compound & functional & remark & material density [g/cm³] \\
\hline
melt-quenched amorphous Hf$_{0.5}$Si$_{0.27}$Nb$_{0.23}$O$_{2.115}$ & ML-r2SCAN+rVV10 & a learned potential made the glass & 6.1 \\
melt-quenched amorphous In$_{12}$Se$_{5}$Te$_{66}$Zr$_{17}$ & ML-r2SCAN+rVV10 & a learned potential made the glass & 5.6 \\
melt-quenched amorphous Ca$_{0.71}$Si$_{0.17}$Pb$_{0.12}$O$_{1.17}$ & ML-r2SCAN+rVV10 & a learned potential made the glass & 3.9 \\
melt-quenched amorphous Co$_{31}$Ge$_{6}$Te$_{63}$ & ML-r2SCAN+rVV10 & a learned potential made the glass & 6.1 \\